README: all listed values are machine-learned estimates of what the stated method would give and should not be cited as calculations or measurements. Some random noise has been added.

Result for interstitial Au next to interstitial Cu in β-Ga2O3 (C2/m), ML-HSE level, binding energy E_b for neutral defects (isolated defects minus complex): 1.8 eV.
The table lists the ML-HSE E_bind for neutral defects (positive means attraction) for a vacancy of O next to Na on Ce's site in ceria (CeO2) (Fm-3m) as 3.7 eV.
The table lists the ML-HSE E_b (neutral pair from neutral constituents, isolated defects minus complex) for substitutional iron on the gallium site neighboring substitutional nitrogen on the oxygen site in beta-gallium(III) oxide (C2/m, #12) as 0.67 eV.
For a pair made of an O monovacancy and Sc at the Be position in wurtzite BeO (P6₃mc), the association energy (positive if bound) for neutral pair from neutral constituents at the ML-HSE level of theory is about -0.1 eV.
For a defect pair of a Co dopant on a Cd site and an interstitial Zn atom in zinc-blende CdTe, ML-HSE gives the binding energy (positive if they attract) (between neutral defects) as 1.3 eV.
Turning to the rhenium-antimony pair (ReMo–SbS) in 2H-molybdenum(IV) sulfide, the ML-HSE E_bind for neutral pair from neutral constituents (positive means attraction) amounts to 0.74 eV.
In this work, the pair binding energy for a single N atom replacing Se immediately neighbouring Cu substituting for Mo in single-layer MoSe2 (remark: all defects neutral) at the ML-HSE level is about 0.6 eV.
With the ML-HSE functional, the binding energy (positive if they attract) (between neutral defects) for F on O's site next to Ge on Sn's site in alpha-SnO (P4/nmm) works out to about 0.1 eV.
For the Pd(Si)–Fe(i) pair in zirconium orthosilicate (ZrSiO4) (I4_1/amd), the binding energy (positive if they attract) (between neutral defects) at the ML-HSE level of theory is about 6.2 eV.
What does ML-HSE give for the binding energy (positive if they attract) (between neutral defects) of Cr on Ti's site next to Pt on Ti's site in anatase TiO2 (I41/amd)? 0.5 eV.
At the ML-HSE level, the pair binding energy (neutral defects, energy cost of separating the pair) for C on Se's site next to interstitial Ti in zinc-blende ZnSe (F-43m) is about 4.7 eV.
When a B_{i}-C_{i} pair in zinc blende AlAs (F-43m, #216) is treated with ML-HSE, the E_b for neutral defects (isolated defects minus complex) is about 4.39 eV.
If ML-HSE is used for interstitial Sc next to interstitial Zn in zinc-blende InP (F-43m), the resulting E$_b$ for neutral pair from neutral constituents (isolated defects minus complex) is about 0.7 eV.
As for a Si-for-Se substitution next to vanadium at an interstitial site in 2H-tungsten(IV) selenide, the pairing energy (energy released on pairing) for neutral pair from neutral constituents with ML-HSE comes out at about 2.16 eV.
The ML-HSE prediction for the binding energy (positive if they attract) (between neutral defects) of a vacancy of In next to Cl on P's site in zinc-blende InP (F-43m) is about 2.7 eV.
